MnAgPd<sub>8</sub>Au<sub>2</sub>Se<sub>20</sub> [P3m1] | ML-DFT-HSE06 | predicted E<sub>gap</sub> 0.0 eV